Tl(0001) coating on Ta$_2$Si(112); ML-r2SCAN+rVV10 (remark: this method failed a lab check); work of separation: 1.79 J/m²
Mo(110) coating on CaF$_2$(110); ML-r2SCAN+rVV10 (remark: this method failed a lab check); work of separation: 0.65 J/m²
Pd(111) coating on NbC(001); ML-r2SCAN+rVV10 (remark: this method failed a lab check); work of separation: 3.15 J/m²
Tl(0001) coating on CuAlO$_2$(01−12); ML-r2SCAN+rVV10 (remark: this method failed a lab check); work of separation: 0.61 J/m²
Ni(001) coating on PtSi(011); ML-r2SCAN+rVV10 (remark: this method failed a lab check); work of separation: 3.62 J/m²
Ta(110) coating on WC-terminated W$_2$C(110); ML-r2SCAN+rVV10 (remark: this method failed a lab check); work of separation: 5.22 J/m²
Ni(111) on LiGaO2(010) (β-NaFeO2 structure); ML-r2SCAN+rVV10 (remark: this method failed a lab check); work of separation: 1.58 J/m²
Co(0001) coating on Mo$_2$N(001); ML-r2SCAN+rVV10 (remark: this method failed a lab check); work of separation: 3.66 J/m²
Rh(111) on VSi2(11−21) (C40 structure); ML-r2SCAN+rVV10 (remark: this method failed a lab check); work of separation: 4.93 J/m²
Pb(111) coating on Ca-terminated CaZrO$_3$(010); ML-r2SCAN+rVV10 (remark: this method failed a lab check); work of separation: 0.57 J/m²
Au(001) on ZrSi(210) (FeB structure); ML-r2SCAN+rVV10 (remark: this method failed a lab check); work of separation: 2.78 J/m²
CoAl(110) coating on rutile-structured TiO$_2$(101); ML-r2SCAN+rVV10 (remark: this method failed a lab check); work of separation: 1.59 J/m²